Calculated results with some random noise added

When As replacing a Ge atom next to substitutional As on the Ge sublattice in rutile GeO2 (P42/mnm) is calculated with approximate HSE06, the neutral binding energy is 1.64 eV.

We ran approximate HSE06 on Al on Mg's site next to Li on Mg's site in rock-salt MgO and found that its binding energy (positive if they attract) (Fermi level at the conduction band's bottom) is 0.65 eV.

When a vacancy on the N sublattice next to a vacancy left by a missing Ga atom in wurtzite GaN is calculated with approximate HSE06 (remark: a lower state of v_Ga–v_N(+2) may be missing), the binding energy (positive if they attract) (v_Ga(+1) + v_N(+1) → v_Ga–v_N(+2)) is 2.13 eV.

When the first-neighbour pair formed by the Zn vacancy and one N atom in place of a host O atom in InGaZnO4 (P2/m) (an ordered alloy) is calculated with approximate HSE06 (remark: the host may rearrange around N_O–v_Zn(+5); N_O–v_Zn(+5) may not be converged; N_O–v_Zn can rearrange into a lower defect; N_O(+4) may not be converged; the host may rearrange around v_Zn(+1); a lower state of v_Zn(+1) may be missing), the binding energy of the complex formed via N_O(+4) + v_Zn(+1) → N_O–v_Zn(+5) is 3.45 eV.

When the nearest-neighbour pair of B on the Si sublattice and the Al_Si substitutional defect in 4H-SiC is calculated with approximate HSE06, the binding energy in the neutral charge state is 0.02 eV.

We ran approximate HSE06 on a vacancy of C next to interstitial H in cubic diamond (C) (remark: v_C–H_i(-3) may not be converged) and found that its complex binding energy with E_F at the conduction band's bottom is 5.01 eV.

We ran approximate HSE06 on a nearest-neighbor pair of Zn substituting for In and a Ti atom occupying an In site in bixbyite In2O3 (Ia-3) and found that its stabilization energy of the pair in Ti_In(+1) + Zn_In(0) → Ti_In–Zn_In(+1) is -0.03 eV.

We ran approximate HSE06 on Al on Zn's site next to S on O's site in wurtzite ZnO and found that its binding energy (positive if they attract) (Fermi level at mid-gap) is -0.64 eV.

When In on Cd's site next to a vacancy of Te in zinc-blende CdTe (F-43m) is calculated with approximate HSE06, the binding energy for E_F pinned at the valence band's top is -0.97 eV.

When Hf on Al's site next to La on Al's site in corundum (Al2O3) is calculated with approximate HSE06 (remark: some electrons of Hf_Al–La_Al(-2) may be the host's own; the host may rearrange around Hf_Al–La_Al(-2); some electrons of Hf_Al(-2) may be the host's own), the pair binding energy for a Fermi level at the conduction band's bottom is 0.78 eV.

We ran approximate HSE06 on a vacancy on the arsenic site next to a H_i interstitial in zinc-blende GaAs (remark: v_As–H_i can rearrange into a lower defect; v_As can rearrange into a lower defect) and found that its charge-neutral pair binding energy is 2.86 eV.

We ran approximate HSE06 on a complex of an Al atom occupying a Si site and a H interstitial in silicon and found that its binding energy (positive if they attract) (Al_Si(-1) + H_i(+1) → Al_Si–H_i(0)) is 0.79 eV.